Machine-learning estimates

[ML-DFT-r2SCAN] Ir3Pd [Pm-3n, No. 223]: K_0 = 325 GPa
[ML-DFT-r2SCAN] GePd2S3 [Imm2, No. 44]: average linear thermal expansivity at T = 300 K = 7.0 10⁻⁶/K